Machine-learning estimates, not calculations

{"compound": "h-BN", "system": "magnesium-molybdenum pair (Mg_B–Mo_B)", "method": "ML-predicted HSE06", "binding energy Eb (Fermi energy at the valence band edge, > 0 is attractive) [eV]": 0.66}